Rough figures, taken from calculations and perturbed at random

4H-SiC (P63mc), Mg on Si's site next to interstitial F by approximate HSE06 -> binding energy (positive if they attract) (Mg_Si(-2) + F_i(+1) → Mg_Si–F_i(-1)) 2.17 eV
GaP, H–S complex (H(i)–S(P)) by approximate HSE06 -> binding energy (positive if they attract) (Fermi level at the conduction band's bottom) 0.87 eV
cubic Y2O3 (Ia-3, cubic), vacancy–Zr complex (VY–ZrY) by approximate HSE06 -> binding energy (positive if they attract) (Fermi level at mid-gap) 1.29 eV
monoclinic HfO2 (P21/c), Al on Hf's site next to Si on Hf's site by approximate HSE06 (remark: some electrons of Al_Hf–Si_Hf(-3) may be the host's own; some electrons of Si_Hf(-2) may be the host's own) -> binding energy (positive if they attract) (Al_Hf(-1) + Si_Hf(-2) → Al_Hf–Si_Hf(-3)) 0.01 eV
ZnO, Sn–Cu complex (SnZn–CuZn) by approximate HSE06 -> binding energy (positive if they attract) (Cu_Zn(0) + Sn_Zn(+2) → Cu_Zn–Sn_Zn(+2)) 0.17 eV
alpha-Al2O3 (R-3c, rhombohedral), vacancy–Ga complex (VAl–GaAl) by approximate HSE06 (remark: Ga_Al–v_Al can rearrange into a lower defect; v_Al can rearrange into a lower defect) -> binding energy (positive if they attract) (Ga_Al(0) + v_Al(-3) → Ga_Al–v_Al(-3)) 0.02 eV